# Values estimated by a neural network for materials that may not exist (not calculations)

In–AlAs(001) interface; ML-r2SCAN meta-GGA; interfacial energy γ: 0.42 J/m2
IrTe2–diamond(100) interface; ML-r2SCAN meta-GGA; interfacial energy γ: 4.32 J/m2